Surrogate-model predictions

ML-estimated r²SCAN+rVV10 run on hexagonal Zr5Al3C(0001) with a hexagonal C(0001) overlayer finished: work of separation per unit area = 1.09 J/m2
ML-estimated r²SCAN+rVV10 run on Pt3Sn(111) on a La-terminated X1 oxyorthosilicate-structured La2SiO5(010) substrate (remark: this method failed a lab check: a work of adhesion's change between two substrates) finished: interface separation energy = 0.98 J/m2
ML-estimated r²SCAN+rVV10 run on trigonal MgBr2(0001) with a cubic ZnSe(111)B overlayer finished: work of separation per unit area = 0.28 J/m2
ML-estimated r²SCAN+rVV10 run on tetragonal Cr5B3(001) with a cubic ScAl3(110) overlayer finished: work of separation per unit area = 4.13 J/m2
ML-estimated r²SCAN+rVV10 run on TiO2(100) (P42/mnm) with a trigonal SnS2(0001) overlayer finished: work of separation per unit area = 0.18 J/m2
ML-estimated r²SCAN+rVV10 run on cubic YMg(110) with a tetragonal WSi2(110) overlayer finished: work of separation per unit area = 2.98 J/m2
ML-estimated r²SCAN+rVV10 run on bcc Nb(110) with an orthorhombic CrB(010) overlayer finished: work of separation per unit area = 5.08 J/m2
ML-estimated r²SCAN+rVV10 run on orthorhombic LaYO3(110) with a fcc Pd(110) overlayer (remark: this method failed a lab check: work of separation) finished: work of separation per unit area = 1.55 J/m2
ML-estimated r²SCAN+rVV10 run on cubic VH2(111) with a bcc Na(110) overlayer finished: work of separation per unit area = 0.91 J/m2
ML-estimated r²SCAN+rVV10 run on cubic BaO(100) with a rock-salt TbAs(100) overlayer (remark: this method failed a lab check: work of separation) finished: work of separation per unit area = 0.62 J/m2
ML-estimated r²SCAN+rVV10 run on rock-salt GdSb(100) with a tetragonal SrGa4(101) overlayer finished: work of separation per unit area = 1.31 J/m2
ML-estimated r²SCAN+rVV10 run on scheelite CaWO4(101) with a hexagonal Nb2GaC(0001) overlayer (remark: this method failed a lab check: work of separation) finished: work of separation per unit area = 1.62 J/m2
ML-estimated r²SCAN+rVV10 run on P63/m Sr3GaN3(0001) on P63mc ZnS(10-10) finished: work of separation per unit area = 0.97 J/m2
ML-estimated r²SCAN+rVV10 run on cubic ZnS(100) with a monoclinic Ga4GeO8(20-1) overlayer finished: work of separation per unit area = 0.52 J/m2
ML-estimated r²SCAN+rVV10 run on orthorhombic ScSi(010) with a β′-TaRu(111) overlayer finished: work of separation per unit area = 3.72 J/m2
ML-estimated r²SCAN+rVV10 run on fcc Pt(100) with a cubic NbC(100) overlayer finished: work of separation per unit area = 3.42 J/m2